formula	space group	case	functional	remark	change of the net moment by a vacancy [μB]
tetragonal MgZn4Te5	I-4, tetragonal	neutral Te vacancy defect (Vac_Te)	ML-r²SCANh	-	-0.001
orthorhombic PrCrSiN3	Imm2, orthorhombic	neutral N vacancy defect (Vac_N)	ML-r²SCAN+rVV10	4f moments left out	0.970
BaZn2(AsO4)2	P21/c	neutral O vacancy	ML-DFT (r2SCAN)	-	0.000
hexagonal Sr3Bi2Br2	P6322, hexagonal	neutral Bi vacancy defect (Vac_Bi)	ML-r²SCAN+rVV10	-	0.093
BaCu4S4	P-3m1	neutral Cu vacancy	ML-DFT (r2SCAN)	-	-0.001
tetragonal K4SiSe4	P42/nmc, tetragonal	neutral Se vacancy defect (Vac_Se)	ML-r²SCAN+rVV10	-	0.005
VY2CuO6	P-1	neutral O vacancy	ML-DFT (r2SCAN)	-	0.620
hexagonal Sc3GaV2	P63/mmc, hexagonal	neutral vanadium vacancy defect (Va_V)	ML-DFT (r2SCAN)	-	2.181
rhombohedral SrSc2As2O7	R32, rhombohedral	neutral O vacancy defect (Vac_O)	ML-hybrid DFT (HSE06)	-	-0.001
tetragonal CaZn3Se4	I-42m, tetragonal	neutral Se vacancy defect (Vac_Se)	ML-r²SCAN+rVV10	-	0.003
trigonal Sc3SbSe2	P-3m1, trigonal	neutral Se vacancy defect (Vac_Se)	ML-r²SCAN+rVV10	-	0.005
monoclinic Na2HgSnTeSe3	Cm, monoclinic	neutral Te vacancy defect (Vac_Te)	ML-r²SCAN+rVV10	-	-0.002
orthorhombic Zr5Ti2PtN5	Ama2, orthorhombic	neutral N vacancy defect (Vac_N)	ML-DFT (r2SCAN)	-	0.003
Cd2TlPaO6	P21/c	neutral O vacancy	ML-DFT (r2SCAN)	-	0.000
WV2Pt5	Cmmm	neutral V vacancy	ML-DFT (r2SCAN)	-	1.443
rhombohedral SmGd6W10NO39	R-3c, rhombohedral	neutral O vacancy defect (Vac_O)	ML-r²SCAN+rVV10	4f moments left out	0.000
tetragonal YZr5C8	I-4, tetragonal	neutral C vacancy defect (Vac_C)	ML-DFT (r2SCAN)	-	0.006
orthorhombic TaTi11B2N8	Cmcm, orthorhombic	neutral N vacancy defect (Vac_N)	ML-DFT (r2SCAN)	-	0.000
trigonal KPd2S3	P-3m1, trigonal	neutral S vacancy defect (Vac_S)	ML-DFT (r2SCAN)	-	-0.004
rhombohedral CaNbN2	R-3m, rhombohedral	neutral N vacancy defect (Vac_N)	ML-DFT (r2SCAN)	-	0.000
La5Rh2Ga4	Pbam	neutral La vacancy	ML-DFT (r2SCAN)	-	-0.002
cubic Ge15C12N4	I-43m, cubic	neutral N vacancy defect (Vac_N)	ML-DFT (r2SCAN)	-	0.914
Ca2PaP3	C2/m	neutral P vacancy	ML-r²SCAN+rVV10	-	0.689
MgBiAsSe	R3m	neutral Se vacancy	ML-DFT (r2SCAN)	-	-0.002
monoclinic Sr10Br3I17	P21/m, monoclinic	neutral I vacancy defect (Vac_I)	ML-r²SCAN+rVV10	-	1.015
monoclinic RbBaTaSe4	P21/m, monoclinic	neutral Se vacancy defect (Vac_Se)	ML-r²SCAN+rVV10	-	0.001
monoclinic Cs2Cd2O3	P21/c, monoclinic	neutral O vacancy defect (Vac_O)	ML-DFT (r2SCAN)	-	-0.002
tetragonal YVO4	I41/a, tetragonal	neutral O vacancy defect (Va_O)	ML-DFT (r2SCAN)	-	1.902
orthorhombic Ba(N3)2	Fddd, orthorhombic	neutral N vacancy defect (Vac_N)	ML-DFT (r2SCAN)	-	0.989
orthorhombic La2PtCu	Pmc21, orthorhombic	neutral Cu vacancy defect (Vac_Cu)	ML-DFT (r2SCAN)	-	0.002
tetragonal AgNaInGaTe4	I-4, tetragonal	neutral Na vacancy defect (Vac_Na)	ML-r²SCAN+rVV10	-	0.010
monoclinic Ga3Si5	P21/c, monoclinic	neutral Ga vacancy defect (Vac_Ga)	ML-DFT (r2SCAN)	-	0.001